Estimates, from a fitted model

# ML-estimated mean atomic volume [Å³]; ML-estimated shear modulus [gigapascals]; ML-estimated heat conductivity [W/mK]; ML-estimated highest phonon frequency [cm-1]
LiCoP2O7 is 11.08, 46.3, 3.33, 1200
Cs2AsO5 is 20.6, 9.6, 1.06, 930
CaAs6H36C8O2 (P21212, no. 18) is 10.50, 6.1, 2.02, 2900
Ce6Mg23In0.05Sb0.95 is 26.3, 21.9, 2.93, 280
La3RuBi3 is 31.3, 25.0, 0.81, 180
Li6Mg2ZnSn3 is 18.63, 28.5, 2.11, 350
Gd3Ta8Nb3H2Pb is 18.63, 59, 12.8, 550
HfSi6BH5I4O2 is 22.7, 9.8, 1.94, 2300
Nd0.9Pr0.1FePO (P4/nmm, no. 129) is 15.87, 58, 3.43, 530
KSm3Br4O7 (Pna21, no. 33) is 19.36, 23.1, 1.33, 680
In3Ge is 24.5, 9.2, 35.7, 130
P63/mmc Sr3ZnSb2S9 is 24.8, 19.3, 0.83, 400
NaPTeO5 is 13.33, 29.2, 1.87, 1100
K5Se5O is 31.5, 8.5, 0.64, 480
Na0.97K0.03LaW2O8 is 13.61, 34.6, 2.37, 920
WTe8O6 is 21.7, 21.2, 1.60, 590